According to ML-DFT (r2SCAN), BaCrIrO6 (space group P4_2nm) has a mass-specific isochoric heat capacity at 298 K of 0.354 J g⁻¹ K⁻¹.